According to ML-r2SCAN, Pt₉TaTi₂ (P4/mmm) has a density of 18.5 g/cm^3.

At the ML-r2SCAN level, Ga₂Rh₄Ni (R3̄m) shows a density of 10.5 g/cm^3.